Estimated by a model fitted to DFT

formula	functional	remark	W_sep [J m-2]
CaIn2P2(0001) (P63/mmc) on a Cs2S3(110) (Cmc21) substrate	ML-estimated r2SCAN+rVV10	-	0.62
TbMg(100) (Pm-3m) on a CaNb2O4(010) (Pbcm) substrate	ML-estimated r2SCAN+rVV10	this method failed a lab check: work of separation	1.58